Learned estimates of DFT results for known or invented materials.

Calculations on the junction between PbTiO3 and Sr0.5Pb0.5TiO3 on a (001) K0.5Ag0.5Ta0.75Nb0.25O3 substrate with an ML model of a dielectric-dependent hybrid with spin–orbit coupling (remark: this method failed a lab check) yield a valence band offset (PbTiO3 relative to Sr0.5Pb0.5TiO3) of 0.08 eV.